Provenance: each value below was estimated by a machine-learned model emulating the named method, and none was calculated or measured. Some random noise has been added.

ML-predicted r2SCAN predicts the interfacial segregation energy (energy at the preferred interface site, taking the semiconductor interior as zero) for a single copper interstitial at the interface that Si(001) forms with a-Ho2Si2O7 (remark: an idealized interface; a learned potential made the glass) to be -0.9 eV.
Within ML-predicted r2SCAN, the segregation energy (minimum dopant energy over interface sites minus its energy within the semiconductor) for the V/Si(110) heterointerface hosting an extra boron atom between lattice sites (remark: an idealized interface) comes to -3.26 eV.
The ML-predicted r2SCAN result for the relaxed work of separation (cost per unit area of detaching the film, with the impurity on the more favourable face) of CuZn(110) on A-type sesquioxide-type La2O3(0001) with oxygen at 9.6 atoms per nm² between them (remark: not checked against measurements) is 0.7 J/m2.
Turning to the Mg-Y pair (Mg_Ge–Y_Ge) in α-germanium, the ML-predicted HSE06 association energy for neutral defects (positive means attraction) amounts to 2.30 eV.
For Sc on Ga's site next to interstitial Mo in CuAu-I ordered InGaAs2 (P-4m2, an ordered alloy), the binding energy (positive if they attract) (between neutral defects) at the ML-predicted HSE06 level of theory is 0.7 eV.
The entry for an overlayer of Sn(100) on scheelite-type HfGeO4(001) with boron at 11.7 atoms per nm² at the buried interface (remark: this method failed a lab check: a work of adhesion's change between two substrates) records the ML-predicted r²SCAN+rVV10 relaxed adhesion energy (work per area to split the interface, minimized over which surface keeps the impurity) as 0.57 J/m2.
We report the ML-predicted r2SCAN segregation energy (minimum dopant energy over interface sites minus its energy within the semiconductor) for the Ta3Au/Si(110) heterointerface hosting beryllium on a host lattice site (remark: an idealized interface) as -2.72 eV.
The ML-predicted r2SCAN functional places the segregation energy per dopant atom for zinc at an interstitial site placed at the ZrGe2-on-Ge(001) interface (remark: an idealized interface) at -1.93 eV.
System: an overlayer of Be(0001) on B-ended aluminium diboride-type TaB2(0001) with chlorine at 0.38 monolayer coverage at the buried interface (remark: this method has passed no lab check, and failed one on pairs that react); functional: ML-predicted r²SCAN+rVV10; relaxed work of adhesion: 0.5 J/m2.
Result for Be_W-Br_Se in 2H-tungsten(IV) selenide (P6_3/mmc, hexagonal), ML-predicted HSE06 level, complex binding energy for neutral defects (> 0 is attractive): about 2.40 eV.
If you need the relaxed work of separation for the Pd(111)/rutile-type RuO2(100) interface after the addition of boron impurities at 1.4e15 cm⁻² (remark: not checked against measurements), ML-predicted r2SCAN gives 2.5 J/m2.
If ML-predicted r2SCAN is used for Ag(001) on B-type pentoxide-type Nb2O5(111) with sulfur at a coverage of 1.00 ML where the two meet (remark: not checked against measurements), the resulting relaxed adhesion energy (work per area to split the interface, minimized over which surface keeps the impurity) is about 0.1 J/m2.
